# ML estimates for possibly hypothetical materials (not first-principles results)

With ML-r2SCAN+rVV10, we obtain for a-Si0.53Ta0.31Fe0.16 (mass density 2.686 g cm⁻³) (remark: a learned potential made the glass) a Young's modulus of 205 GPa.

With ML-DFT-r2SCAN, we obtain for a-Fe0.52B0.4Ni0.08 (remark: a learned potential made the glass; the modulus is about 15% above a fully relaxed glass's) a Young's modulus of 219 GPa.

Calculations on amorphous silicon-boron-nitrogen-hydrogen (6 at.% Si, 47 at.% B, 34 at.% N and 13 at.% H, mass density 1.953 g cm⁻³) with ML-r2SCAN+rVV10 (remark: a learned potential made the glass) yield a Young's modulus of 133 GPa.

With ML-r2SCAN+rVV10, we obtain for a-Ta0.7Zn0.22Si0.08O2.13 (remark: a learned potential made the glass) a Young's modulus of 91 GPa.

Calculations on amorphous La83P17 oxide with ML-r2SCAN+rVV10 (remark: a learned potential made the glass) yield a Young's modulus of 74 GPa.

Calculations on a-Zr0.74Ti0.26Ox with ML-r2SCAN+rVV10 (remark: a learned potential made the glass) yield a Young's modulus of 137 GPa.

With ML-r2SCAN+rVV10, we obtain for amorphous Al65Zr26Hf9 oxide (remark: a learned potential made the glass) a Young's modulus of 151 GPa.

With ML-r2SCAN+rVV10, we obtain for a-Sn0.5Hf0.3Sr0.2O1.8 (remark: a learned potential made the glass) a Young's modulus of 111 GPa.

Calculations on a-Si0.59Ta0.23Mg0.18O1.94 with ML-r2SCAN+rVV10 (remark: a learned potential made the glass) yield a Young's modulus of 75 GPa.

With ML-r2SCAN+rVV10, we obtain for a-Al0.77N0.12H0.11 (mass density 2.095 g cm⁻³) (remark: a learned potential made the glass) a Young's modulus of 96 GPa.

With ML-r2SCAN+rVV10, we obtain for amorphous Si88Zn12 oxide (remark: a learned potential made the glass) a Young's modulus of 63 GPa.

With ML-r2SCAN+rVV10, we obtain for a-Pb0.61H0.39 (mass density 2.053 g cm⁻³) (remark: a learned potential made the glass) a Young's modulus of 37.8 GPa.

Calculations on a-S0.66Nb0.2Se0.14 with ML-r2SCAN+rVV10 (remark: a learned potential made the glass) yield a Young's modulus of 20.7 GPa.

With ML-r2SCAN+rVV10, we obtain for amorphous Y50Al25Ni25 oxide (remark: a learned potential made the glass) a Young's modulus of 115 GPa.

With ML-r2SCAN+rVV10, we obtain for a-Lu0.5K0.21Ca0.15Si0.14O1.28 (remark: a learned potential made the glass) a Young's modulus of 76 GPa.

Calculations on a-Ge0.35Sn0.33Si0.32 with ML-r2SCAN+rVV10 (remark: a learned potential made the glass) yield a Young's modulus of 71 GPa.

Calculations on amorphous silicon yttrium aluminum oxynitride (Si0.69Y0.19Al0.12O0.651N0.796) with ML-r2SCAN+rVV10 (remark: a learned potential made the glass) yield a Young's modulus of 156 GPa.

Calculations on amorphous Hf0.49B0.26Fe0.21Sc0.04 alloy with ML-DFT-r2SCAN (remark: a learned potential made the glass; the modulus is about 15% above a fully relaxed glass's) yield a Young's modulus of 126 GPa.

Calculations on a-Te0.68Al0.2In0.12 with ML-r2SCAN+rVV10 (remark: a learned potential made the glass) yield a Young's modulus of 24.1 GPa.

With ML-r2SCAN+rVV10, we obtain for a-Ta0.7Zr0.22Bi0.08O2.31 (remark: a learned potential made the glass) a Young's modulus of 96 GPa.

With ML-r2SCAN+rVV10, we obtain for amorphous Zn72Sb15Ga13 oxide (remark: a learned potential made the glass) a Young's modulus of 98 GPa.

With ML-r2SCAN+rVV10, we obtain for amorphous C43N57 at 2.308 g/cm³ (remark: a learned potential made the glass) a Young's modulus of 182 GPa.

With ML-r2SCAN+rVV10, we obtain for amorphous In91Ge5Al4 oxide (remark: a learned potential made the glass) a Young's modulus of 108 GPa.

With ML-r2SCAN+rVV10, we obtain for a-Y0.38Te0.36S0.26 (remark: a learned potential made the glass) a Young's modulus of 44.6 GPa.